Approximate values from a learned model for possibly hypothetical materials (not simulated directly)

Task: estimate the ML model of a learned potential result for amorphous Al79Y11Si6Sc4 oxide.
Answer: dens. 3.23 g cm⁻³

Q: What does an ML model of a learned potential give for amorphous Sb25Ge25Si13Se25Te12?
A: The dens. is 4.80 g cm⁻³.

Q: What does an ML model of a learned potential give for amorphous Si82Ta18 oxynitride with 33% N?
A: The dens. is 3.61 g cm⁻³.

Q: What does an ML model of a learned potential give for Ga₈Ge₅Sb₂₀Se₆₇ glass?
A: The dens. is 4.86 g cm⁻³.

Task: estimate the ML model of a learned potential result for glassy As₁₃Co₇₁Sb₁₆.
Answer: dens. 4.66 g cm⁻³

Q: What does an ML model of a learned potential give for Al₂O₃-SiO₂-Y₂O₃ glass (31.9 mol% Al₂O₃ and 16.3 mol% Y₂O₃, balance SiO₂)?
A: The dens. is 3.21 g cm⁻³.

Q: What does an ML model of a learned potential give for Y₂O₃-Al₂O₃-SiO₂-TiO₂ glass (28.1 mol% Al₂O₃, 19.8 mol% SiO₂ and 14.9 mol% TiO₂, balance Y₂O₃)?
A: The dens. is 4.06 g cm⁻³.

Task: estimate the ML model of a learned potential result for amorphous Si86Ta14 oxynitride with 20% N.
Answer: dens. 3.18 g cm⁻³

Task: estimate the ML model of a learned potential result for Al₂O₃-La₂O₃-Ta₂O₅-SiO₂ glass (18.9 mol% La₂O₃, 11.3 mol% SiO₂ and 7.5 mol% Ta₂O₅, balance Al₂O₃).
Answer: dens. 4.28 g cm⁻³

Q: What does an ML model of a learned potential give for As₄₇Ge₁₆Se₂₉Te₈ glass?
A: The dens. is 4.53 g cm⁻³.

Task: estimate the ML model of a learned potential result for As₃₇Ga₁₀Ge₁₂S₄₁ glass.
Answer: dens. 3.66 g cm⁻³

Q: What does an ML model of a learned potential give for amorphous Tl45Sb21Se34?
A: The dens. is 5.51 g cm⁻³.

Q: What does an ML model of a learned potential give for SiO₂-Al₂O₃-MgO-La₂O₃ glass (26.2 mol% MgO, 13.1 mol% Al₂O₃ and 11.9 mol% La₂O₃, balance SiO₂)?
A: The dens. is 3.49 g cm⁻³.

Q: What does an ML model of a learned potential give for Si₀.₆₇Ta₀.₂₃Ti₀.₁OxNy glass (N/(N+O) = 0.39)?
A: The dens. is 4.07 g cm⁻³.

Task: estimate the ML model of a learned potential result for Ga₁₁Ge₁₈S₂₇Se₄₄ glass.
Answer: dens. 3.62 g cm⁻³

Task: estimate the ML model of a learned potential result for Ga₅Ge₁₆Se₇₉ glass.
Answer: dens. 4.07 g cm⁻³